Approximate values: calculated results with some random noise added.

For the 2D heterostructure Mo₀.₂₅W₀.₇₅S₂/PtS₂, we find the approximate r2SCAN+rVV10 with HSE06 band edges E_c(Mo₀.₂₅W₀.₇₅S₂) - E_c(PtS₂) to be about 0.21 eV.
Approximate r2SCAN+rVV10 with HSE06 band edges puts the E_c(MoTeS) - E_c(SbI₃) for the 2D heterostructure MoTeS/SbI₃ at -0.2 eV.
Entry for the 2D heterostructure GaS/InSe: approximate r2SCAN+rVV10 with HSE06 band edges E_c(GaS) - E_c(InSe) = 0.51 eV.
The short answer is that the approximate r2SCAN+rVV10 with HSE06 band edges E_c(ZrSeS) - E_c(PtTe₂) for the 2D heterostructure ZrSeS/PtTe₂ (remark: unreliable, as it has next to no gap) is -0.52 eV.
In this work, the E_c(MoSeTe) - E_c(GaS) for the 2D heterostructure MoSeTe/GaS at the approximate r2SCAN+rVV10 with HSE06 band edges level is 0.64 eV.
